Estimated by a model fitted to DFT

| crystal | space group | system | functional | rate-limiting migration barrier [eV] |
|---|---|---|---|---|
| SiC | F-43m | Mn(i) [0], 3C | surrogate r2SCAN | 2.42 |